formula; symmetry; functional; formation energy [eV/atom]
ZnNiPt; P-31m; ML-r²SCAN+rVV10; -0.30